Learned estimates of DFT results:

We ran ML-r²SCAN on the (30-1) surface of Ta5Mo (C2/m) and found that its surface energy per unit area is 2.71 J m⁻².
When Y<sub>4</sub>MnPt<sub>3</sub>O<sub>12</sub> (#14) is calculated with ML-r²SCAN, the K<sub>0</sub> is 182 GPa.
When Sn vacancy in Ca2ZnSnS4 (Pmn21) is calculated with ML-HSE06 (remark: further charges may be stable), the (0/+) charge transition level above the VBM is 0.27 eV.
When GeMnSnO4 (P4122) is calculated with ML-r2SCAN+U (remark: without LO-TO splitting), the highest phonon wavenumber at q = 0 (without LO–TO splitting) is 696 1/cm.
When a-Ta<sub>21</sub>Al<sub>8.6</sub>W<sub>1.2</sub>O<sub>69.1</sub> is calculated with ML-r2SCAN+rVV10 (remark: a learned potential made the glass), the formation energy per atom is -3.02 eV per atom.
We ran an ML model of a learned potential on a-AsTeSe (atomic ratio As:Te:Se = 17:69:14) and found that its ρ is 5.46 g/cc.
We ran ML-r²SCAN on CaPd<sub>2</sub>Ga<sub>5</sub> (#71) and found that its K<sub>0</sub> is 83 GPa.
We ran ML-r2SCAN+rVV10 on monolayer MoSe2 on RuO2(110) and found that its rigid work of separation is 0.42 J m⁻².
We ran ML-r²SCAN on Y<sub>2</sub>CoTi<sub>2</sub>N<sub>5</sub> (#166) and found that its K<sub>0</sub> is 214 GPa.
When the Hg<sub>0.6875</sub>Mg<sub>0.3125</sub>Se/InAs heterojunction grown on In<sub>0.375</sub>Ga<sub>0.625</sub>As(110) is calculated with ML-HSE06 with spin–orbit coupling (remark: this method failed a lab check), the valence band offset of Hg<sub>0.6875</sub>Mg<sub>0.3125</sub>Se with respect to InAs is -0.57 eV.
We ran ML-r2SCAN+rVV10 on Bi(0001) on ZrO2(001) (tetragonal zirconia structure) (remark: this method failed a lab check) and found that its separation work is 0.35 J m⁻².
When the (101) surface of Ba10V2Sn2Ge4B (P1) is calculated with ML-r²SCAN, the surface energy per unit area is 0.48 J m⁻².
We ran ML-r2SCAN+rVV10 with HSE06 band edges on the body-centered cubic Mo (110)/4H SiC (0001)A contact (remark: this method failed a lab check) and found that its electron barrier height is 1.64 eV.
When a neutral germanium monovacancy in ScZn<sub>2</sub>Ge (#123) (Ge-rich) is calculated with ML-r²SCAN, the formation enthalpy is 1.81 eV.
We ran ML-r2SCAN with HSE06 band edges on a native silicon interstitial in Na<sub>2</sub>Ca<sub>3</sub>Si<sub>4</sub>N<sub>8</sub> (#36) (in the growth that favours it most) (remark: further charges may be stable) and found that its defect formation enthalpy with the Fermi energy at midgap is 5.13 eV.
We ran ML-r2SCAN+rVV10 on a-Ta<sub>16.8</sub>Hf<sub>8.9</sub>Si<sub>4.9</sub>O<sub>69.5</sub> (remark: a learned potential made the glass) and found that its formation energy per atom is -3.19 eV per atom.
When Pnma IrGe(001) on R-3m TlBiS2(10-14) is calculated with ML-r2SCAN+rVV10 with HSE06 band edges (remark: this method failed a lab check), the electron barrier height is -0.29 eV.
When hydrogen in an interstitial position in YSc<sub>3</sub>O<sub>6</sub> (#11) is calculated with an ML model of the study of a defect (r2SCAN, against HSE06's band edges) (remark: further charges may be stable), the defect formation energy for a midgap Fermi level, minimized over the allowed atomic chemical potentials is 0.54 eV.
We ran ML-r2SCAN+rVV10 with HSE06 band edges on hexagonal GaN (11-20) on top of monoclinic Mg<sub>3</sub>P<sub>2</sub>O<sub>8</sub> (011) and found that its valence band offset of GaN with respect to Mg<sub>3</sub>P<sub>2</sub>O<sub>8</sub> is 2.05 eV.
When Ba<sub>2</sub>Pt<sub>4</sub>AgGa<sub>3</sub> (#115) is calculated with ML-r²SCAN, the K<sub>0</sub> is 93 GPa.
We ran ML-r²SCAN on FePd<sub>3</sub>Au<sub>4</sub> (#12) and found that its Drude plasma energy ħΩ_p is 5.15 eV.
We ran ML-HSE06 on ThOsH<sub>6</sub> (#166) and found that its estimated VBM–CBM gap is 3.19 eV.
We ran ML-r2SCAN+rVV10 with HSE06 band edges on Bi vacancy in CsBiS2 (R-3m) (in the growth that favours it most) (remark: further charges may be stable) and found that its defect formation enthalpy with the Fermi energy at midgap is 1.81 eV.
We ran ML-r2SCAN+rVV10 on AgMg (110) on top of LaAlO<sub>3</sub> (10−14) (remark: this method failed a lab check) and found that its separation work is 1.09 J m⁻².
When Rb<sub>2</sub>LaAl<sub>2</sub>Se<sub>7</sub> (#63) is calculated with ML-HSE06, the estimated VBM–CBM gap is 0.40 eV.
We ran ML-r2SCAN with hybrid band edges on the Si<sub>3</sub>Ge–a-B<sub>0.8</sub>La<sub>0.2</sub>O<sub>1.5</sub> interface (remark: a learned potential made the glass; this method failed a lab check) and found that its conduction band offset of B<sub>0.8</sub>La<sub>0.2</sub>O<sub>1.5</sub> with respect to Si<sub>3</sub>Ge is 3.24 eV.
When a neutral oxygen monovacancy in Ba<sub>2</sub>SrMgSi<sub>2</sub>O<sub>8</sub> (#164) (O-rich) is calculated with ML-r²SCAN, the formation enthalpy is 6.10 eV.
We ran an ML model of the study of adsorption in HSE06 (starting from r2SCAN's structures) on ScCu<sub>3</sub>Al<sub>2</sub> (101) (#115) and found that its ΔE_S* (HSE06) is -2.65 eV.
When MoAl<sub>5</sub> (01-12) (#167) is calculated with ML-r²SCAN, the work function Φ is 4.22 eV.
We ran ML-r2SCAN+rVV10 on amorphous Ni67P25Si8 oxide (remark: a learned potential made the glass) and found that its formation energy per atom is -2.11 eV per atom.
We ran ML-r²SCAN on Y<sub>8</sub>MnFe<sub>4</sub>In<sub>2</sub>GaO<sub>24</sub> (#80) and found that its formation energy per atom is -2.87 eV per atom.
When a NbCrN/GaAs (100) stack is calculated with ML-r²SCAN, the interfacial energy per unit area (γ<sub>int</sub>) is 0.46 J m⁻².